Machine-learning estimates (not simulated directly).

[ML-r2SCAN+rVV10] a-Se54Ge32Sb14 (remark: a learned potential made the glass): energy of formation from the elements = -0.14 eV atom⁻¹
[ML-r2SCAN+rVV10] a-C76Si24 (mass density 2.352 g cm⁻³) (remark: a learned potential made the glass): energy of formation from the elements = 0.54 eV atom⁻¹
[ML-r2SCAN+rVV10] a-Si0.43B0.33Al0.2Ta0.04O1.23N0.35 (remark: a learned potential made the glass): energy of formation from the elements = -2.42 eV atom⁻¹
[ML-r2SCAN+rVV10] amorphous Nb80Ti11Co6Ba3 oxide (remark: a learned potential made the glass): energy of formation from the elements = -2.87 eV atom⁻¹
[ML-r2SCAN+rVV10] amorphous Se71B29 oxynitride with 20% N (remark: a learned potential made the glass): energy of formation from the elements = -1.25 eV atom⁻¹
[ML-r2SCAN+rVV10] a-HfO2-Nb2O5-SrO (molar ratio 66.3:12.4:21.3) (remark: a learned potential made the glass): energy of formation from the elements = -3.49 eV atom⁻¹
[ML-r2SCAN] a-Fe45B43Zr12 (remark: a learned potential made the glass): energy of formation from the elements = -0.15 eV atom⁻¹
[ML-r2SCAN+rVV10] a-Si0.8Al0.2O1.36N0.36 (remark: a learned potential made the glass): energy of formation from the elements = -2.52 eV atom⁻¹
[ML-r2SCAN+rVV10] a-SiO2-SrO-B2O3-Nb2O5 (molar ratio 46.7:33.5:12:7.8) (remark: a learned potential made the glass): energy of formation from the elements = -3.00 eV atom⁻¹
[ML-r2SCAN] Co84B9Zr4Fe3 amorphous alloy (remark: a learned potential made the glass): energy of formation from the elements = 0.05 eV atom⁻¹
[ML-r2SCAN+rVV10] amorphous Ga59Te41 (remark: a learned potential made the glass): energy of formation from the elements = -0.18 eV atom⁻¹
[ML-r2SCAN+rVV10] a-Te80Sb13Al4S3 (remark: a learned potential made the glass): energy of formation from the elements = 0.03 eV atom⁻¹
[ML-r2SCAN+rVV10] amorphous Al76Co15Zn5Si4 oxide (remark: a learned potential made the glass): energy of formation from the elements = -2.97 eV atom⁻¹
[ML-r2SCAN] Co65Mo14Fe12Ta9 amorphous alloy (remark: a learned potential made the glass): energy of formation from the elements = 0.14 eV atom⁻¹
[ML-r2SCAN] Ni58Mo32Nb10 amorphous alloy (remark: a learned potential made the glass): energy of formation from the elements = 0.07 eV atom⁻¹
[ML-r2SCAN+rVV10] Cu75Y23Ge2 amorphous alloy (remark: a learned potential made the glass): energy of formation from the elements = -0.16 eV atom⁻¹